Surrogate-model predictions

crystal, method, work of separation [J/m2]
CaF2-type NiSi2(110)/body-centered cubic Nb(110), ML-estimated r2SCAN+rVV10, 3.99